Machine-learning estimates (not first-principles results).

ML-r2SCAN+U run on MnSrF4 (Cc) finished: shear modulus = 24.0 GPa
ML-PBEsol run on Cu13Al3Ti5As3(10-1) (C2/m) finished: work function = 4.42 eV
ML-r2SCAN run on amorphous Sr55Al27Si18 oxide (remark: a learned potential made the glass) finished: static dielectric constant = 10.6
ML-r2SCAN+rVV10 run on NbTa2Li3Se5S (I-4m2) finished: estimated band gap = 0.31 eV
ML-r2SCAN run on Nb2ZrH4 (I41/a) finished: shear modulus = 58 GPa
ML-r2SCAN run on SnSc2Ga2O8 (C2/m) finished: electronic permittivity = 3.80
ML-r2SCAN with hybrid band edges run on a-Al0.7Sr0.3O1.35/4H-SiC stack (remark: a learned potential made the glass; this method failed a lab check) finished: electron barrier = 0.79 eV
an ML model of the study of a defect (r2SCAN+rVV10, against HSE06's band edges) run on SnMgAg2Se4 (I-42m), point defect H_{i} (remark: further charges may be stable) finished: defect's formation energy in mid-gap, under the growth that favours it = 1.28 eV
ML-HSE06 on a learned potential's paths run on cadmium germanium arsenide (I-42d), Cd vacancy diffusion, ion charge: 2, path: the easiest finished: migration barrier = 1.08 eV
ML-r2SCAN run on Mg4Ni3RuC4 (P-4m2) finished: bulk modulus = 131 GPa
ML-r2SCAN+rVV10 run on Ca3Y3TaTe9 (P-1) finished: bulk modulus = 40.8 GPa
ML-RPBE run on V2Mg(10-10) (P63/mmc) finished: adsorption energy of C by RPBE = 1.00 eV